- Cd in Ni at 600 K: ML-r²SCAN ΔG_seg (bulk → GB) -0.73 eV
- ScCsP2Se6 (#198): ML-r2SCAN+rVV10 E_form -0.88 eV atom⁻¹